About these data: all values are estimated by a machine-learned model of the named method and are neither calculated nor measured. Some random noise has been added.

The short answer is that the ML-r2SCAN relaxed work of separation (cost per unit area of detaching the film, with the impurity on the more favourable face) for Cr(110) on YOF(0001) with sulfur at a coverage of 0.31 ML between them (remark: not checked against measurements) is 0.1 J m-2.
For the work of separation after relaxation for an interface holding a sheet density of 4.6e14 carbon atoms per cm² between Rh(001) and PtCoO$_{2}$(01-12) (remark: not checked against measurements), the ML-r2SCAN value is 1.6 J m-2.
Evaluating the work of separation (relaxed, with the impurity staying on whichever surface gives the lower energy) for the interface between Pt(001) and Pd-terminated PdCoO$_{2}$(0001) containing 1.2e15 atoms/cm² of oxygen (remark: this method has passed no lab check, and failed one on pairs that react) with ML-r2SCAN+rVV10 gives about 3.16 J m-2.
For a system consisting of a film of Ir(111) on rutile-structured TiO$_{2}$(101) with carbon impurities at 2.0e14 cm⁻² at the interface (remark: not checked against measurements), the ML-r2SCAN work of adhesion (energy per area to part the interface into relaxed surfaces, leaving the impurity where the energy is lower) is about 0.6 J m-2.
The ML-r2SCAN result for the work of adhesion (energy per area to part the interface into relaxed surfaces, leaving the impurity where the energy is lower) of an interface holding 1.3e15 atoms/cm² of chlorine between Co(0001) and MoSi$_{2}$(001) (remark: not checked against measurements) is 2.43 J m-2.
The relaxed separation work obtained with ML-r2SCAN for the Bi(0001)-on-Sc-terminated ScB$_{2}$(0001) interface carrying sulfur at an areal density of 9.0 nm^-2 (remark: not checked against measurements) is about 0.49 J m-2.
Question: For the Rh(111)/MgO(110) boundary decorated with 4.8e14 silicon atoms per square centimetre (remark: this method failed a lab check: a work of adhesion's change between two substrates), what is the work of separation after relaxation in ML-r2SCAN+rVV10? Answer: 2.85 J m-2.
